| Formula | Method | Remark | Work of separation (WoS) [J/m^2] |
|---|---|---|---|
| Rb<sub>2</sub>O(110) with a ThTe(110) overlayer | ML-r²SCAN+rVV10 | this method failed a lab check | 1.74 |
| P63/mmc Nb2GaC(0001) on P43212 ZnP2(001) | ML-r²SCAN+rVV10 | this method failed a lab check | 2.79 |
| Nb<sub>3</sub>Te(110) with a Nb<sub>4</sub>O<sub>5</sub>(100) overlayer | ML-r²SCAN+rVV10 | this method failed a lab check | 4.39 |
| SrCuAs(10-10) with a TiAl(001) overlayer | ML-r²SCAN+rVV10 | this method failed a lab check | 2.48 |
| Nd<sub>2</sub>O<sub>2</sub>Se(0001) with a Mo<sub>2</sub>B(001) overlayer, coincidence cell 2 | ML-r²SCAN+rVV10 | this method failed a lab check | 2.01 |
| monoclinic ZrO<sub>2</sub>(11-1) with a Na<sub>2</sub>Te(110) overlayer | ML-r²SCAN+rVV10 | this method failed a lab check | 0.60 |
| Au<sub>2</sub>O<sub>3</sub>(010) with a PtCoO<sub>2</sub>(0001) overlayer | ML-r²SCAN+rVV10 | this method failed a lab check | 4.27 |
| Y<sub>2</sub>BiO<sub>2</sub>(001) with a Cu<sub>6</sub>Sn<sub>5</sub>(001) overlayer | ML-r²SCAN+rVV10 | this method failed a lab check | 2.24 |